Compound & Method & Remark & Gate threshold voltage shift [V] \\
\hline
amorphous SiO$_2$/HfO$_2$ interface modified by an oxide layer of 75 at.% P and 25 at.% In on a cation basis & ML-r²SCAN & a learned potential made the glass; this method failed a lab check; the HfO2 is largely crystalline & -0.386 \\